Output of a DFT surrogate for possibly hypothetical materials (not simulated directly)

At the ML-r2SCAN+rVV10 with HSE06 band edges level, Cc Cu2SnS3(010) on F-43m AlP(110) shows a valence band offset ΔEv (positive if lower in AlP) of 1.0 eV.
According to ML-r2SCAN+rVV10 with HSE06 band edges, the cubic GaP (100)/orthorhombic BeO2H2 (001) heterojunction has a valence band offset ΔEv (positive if lower in BeO2H2) of 4.3 eV.
According to ML-r2SCAN+rVV10 with HSE06 band edges, the cubic ZnGa2O4 (110)/tetragonal Cu2ZnSnS4 (001) heterojunction has a valence band offset ΔEv (positive if lower in Cu2ZnSnS4) of -2.8 eV.
According to ML-r2SCAN+rVV10 with HSE06 band edges, the cubic CaO (100)/cubic SrO (100) heterojunction has a valence band offset ΔEv (positive if lower in SrO) of -0.1 eV.
At the ML-r2SCAN+rVV10 with HSE06 band edges level, the monoclinic Bi2In4S9 (101)/cubic K2O (111) heterojunction shows a valence band offset ΔEv (positive if lower in K2O) of -0.8 eV.
At the ML-r2SCAN+rVV10 with HSE06 band edges level, the tetragonal Ca4P2O (001)/cubic Si (100) heterojunction, lattice match 2 shows a valence band offset ΔEv (positive if lower in Si) of -0.9 eV.
At the ML-r2SCAN+rVV10 with HSE06 band edges level, I4/mmm Th2N2Te(103) on I-42d CuGaSe2(103) shows a valence band offset ΔEv (positive if lower in CuGaSe2) of 0.0 eV.
At the ML-r2SCAN+rVV10 with HSE06 band edges level, the orthorhombic Sr3Sn2O7 (100)/orthorhombic Sr2In2O5 (100) heterojunction, lattice match 2 shows a valence band offset ΔEv (positive if lower in Sr2In2O5) of -1.7 eV.
At the ML-r2SCAN+rVV10 with HSE06 band edges level, the trigonal MgAl2C2 (0001)/trigonal Si3N4 (10-10) heterojunction shows a valence band offset ΔEv (positive if lower in Si3N4) of 1.7 eV.
According to ML-r2SCAN+rVV10 with HSE06 band edges, the orthorhombic Rb2PtS2 (011)/tetragonal AgAlSe2 (101) heterojunction has a valence band offset ΔEv (positive if lower in AgAlSe2) of 1.1 eV.
According to ML-r2SCAN+rVV10 with HSE06 band edges, the cubic BaO (100)/tetragonal HfO2 (001) heterojunction, lattice match 2 has a valence band offset ΔEv (positive if lower in HfO2) of 3.8 eV.
According to ML-r2SCAN+rVV10 with HSE06 band edges, Fddd BaAu2P4(001) on I-42d CuInSe2(101) has a valence band offset ΔEv (positive if lower in CuInSe2) of 0.2 eV.
According to ML-r2SCAN+rVV10 with HSE06 band edges, P63/mmc Sc2O2S(0001) on Pnma P2O5(100) has a valence band offset ΔEv (positive if lower in P2O5) of 5.4 eV.
At the ML-r2SCAN+rVV10 with HSE06 band edges level, the cubic CdTe (100)/tetragonal HfO2 (100) heterojunction, lattice match 2 shows a valence band offset ΔEv (positive if lower in HfO2) of 3.0 eV.
At the ML-r2SCAN+rVV10 with HSE06 band edges level, the orthorhombic Sr2Sn (100)/orthorhombic LaBO3 (100) heterojunction, lattice match 2 shows a valence band offset ΔEv (positive if lower in LaBO3) of 4.8 eV.
At the ML-r2SCAN+rVV10 with HSE06 band edges level, the trigonal BeF2 (01-11)/SiO2 (110) [I-42d] heterojunction shows a valence band offset ΔEv (positive if lower in SiO2) of -1.7 eV.